Approximate values from a learned model for known or invented materials:

ML-r²SCAN+rVV10 run on Zr0.39Te0.33Se0.28 glass (remark: a learned potential made the glass) finished: mass density = 5.66 g/cm3